Wherever a method is named below, the value is a machine-learned estimate of what it would give, not a calculation or measurement. Some random noise has been added.

Note on the Pd(111)/Si<sub>3</sub>N<sub>4</sub>(10-10) (β-silicon nitride structure) stack with 4.5 atoms of B per square nanometre between the layers (remark: this method failed its lab check): relaxed work of separation with ML-predicted r²SCAN+rVV10 is about 3.46 J m⁻².
ML-predicted HSE puts the binding energy (positive if they attract) (between neutral defects) for Y on Zn's site next to interstitial F in ZnTe (F-43m) at about 3.52 eV.
The ML-predicted HSE functional places the trapping energy (energy released when the neutral cluster binds one more neutral interstitial) for the defect in germanium made by adding a single Na interstitial to the Se4V cluster at about 1.7 eV.
Next is a layer of Ga(010) on a substrate of ZrO<sub>2</sub>(110) (polar orthorhombic hafnia structure) with 0.33 ML of S sandwiched between them (remark: this method failed a lab check: a work of adhesion's change between two substrates), where ML-predicted r²SCAN+rVV10 puts the work of separation at about 1.1 J m⁻².
System: the Mnᵢ-V_Te associate in cubic zinc telluride; functional: ML-predicted HSE; pair binding energy (neutral pair from neutral constituents, positive means attraction): 1.8 eV.
Here the binding energy (neutral defects, isolated defects minus complex) for the Se_N–Nb_i center in h-BN is given by ML-predicted HSE as 0.53 eV.
In this work, the pair binding energy (neutral defects, positive = bound) for a nearest-neighbor W$_{i}$–C$_{O}$ pair in cuprite (Cu$_2$O) at the ML-predicted HSE level is 2.9 eV.
The ML-predicted r²SCAN number for the bulk-to-interface segregation energy of MoN on Si(001) with the Au interstitial at the interface (remark: an idealized interface) is -1.35 eV.
Turning to a Ti vacancy neighboring W incorporated on the Ti sublattice in tetragonal TiSrO3, the ML-predicted HSE binding energy (positive if they attract) (between neutral defects) amounts to 3.1 eV.
Checked the ML-predicted r²SCAN relaxed work of separation (impurity left on the energetically preferred surface) for an overlayer of TiN(001) on Ta<sub>2</sub>C(01-12) (anti-CdI2 type) with a sheet density of 1.0e15 F atoms per cm² at the buried interface (remark: not checked against measurements) and got about 0.55 J m⁻².
Within the ML-predicted r²SCAN+rVV10 approximation, the separation energy per unit area (after relaxation, impurity kept on the side that minimizes the energy) for Ir(001) deposited over 1.2e15 Al atoms per square centimetre on NaF(001) (rock salt type) (remark: this method failed a lab check: a work of adhesion's change between two substrates) takes the value 0.8 J m⁻².
The ML-predicted HSE result for the binding energy of the complex (positive means attraction) for neutral pair from neutral constituents of a pair made of Cl replacing S and a W self-interstitial in 2H-WS₂ is -0.4 eV.
